Estimates, from a fitted model

ML-estimated volume per atom [Å³]
BaPr<sub>2</sub>CuO<sub>5</sub> (P4/mbm) = 14.7
GaMoVSiO$_{9}$ = 14.0
CrH$_{6}$Li$_{2}$O = 7.7
H6CdC4Cl2N2 = 12.4
SrEu$_{2}$Y$_{6}$Si$_{7}$O$_{27}$ = 12.8
In$_{2}$Mn$_{3}$K$_{2}$Sb$_{4}$O$_{17}$ = 13.5
RbB$_{6}$H$_{4}$O$_{2}$F$_{6}$ = 12.3
CdAgP = 19.3
MgBa$_{3}$GeN$_{4}$ = 18.6
Ag$_{2}$As = 18.5
TbCsH$_{2}$CS$_{2}$O$_{7}$ = 14.7
TmHO$_{2}$ = 10.6
C$_{8}$H$_{8}$Hg$_{2}$O$_{4}$Te = 12.3
Lu$_{6}$SbSi$_{6}$PO$_{25}$ = 12.2
TlTb$_{0.95}$Gd$_{0.05}$S$_{2}$ = 26
Te$_{2}$GeCl$_{6}$ = 31
InSr$_{2}$Y = 38
H4AuNO6 = 10.7
Pr$_{2}$O$_{2}$IrN$_{2}$ = 14.0
Hg2AlCuS4 = 21
Sm3AlS6 = 23
Ti$_{2}$YK$_{3}$As$_{2}$S$_{12}$ = 24
Nd$_{3}$SiAgS$_{7}$ = 22
V$_{8}$Ga$_{7}$O$_{28}$ = 12.3